tetragonal B2CuO4 [No. 139] was studied in ML-DFT (r2SCAN), where its hole mass equals 2.3 m_e.
Within ML-r2SCAN+U, tetragonal NiAlCrO4 (nickel aluminum chromium oxide) [No. 91] is found to have an electron effective mass of 4 m_e.
The (210) surface of SnVO3F [Pca21] (from the bulk band edges) was studied in ML-r2SCAN+rVV10, where its ionization potential equals 6.0 eV.
The (110) surface of RhCoGe4 [Cmmm] was studied in ML-DFT (r2SCAN), where its work function equals 4.6 eV.
Within ML-r2SCAN with HSE06 band edges, Ti2Ga3 on an AlAs(001) substrate (remark: this method failed a lab check) is found to have an electron barrier of 0.8 eV.
monoclinic SnHBr3 [No. 14] was studied in ML-hybrid DFT (HSE06), where its predicted band gap equals 3.8 eV.
Within ML-r2SCAN+rVV10, non-crystalline Si33.4Mg2.9O51.6N12.1 (remark: a learned potential made the glass) is found to have a formation energy of -2.5 eV/atom.
ZnNi3F8 [R-3] was studied in ML-r2SCAN+U, where its shear modulus equals 41 GPa.